ML estimates for known or invented materials (not simulated directly):

ML-DFT-r2SCAN run on (100)-oriented Na₇O₆Ta surface [Pna2₁] finished: specific surface energy = 0.58 J/m^2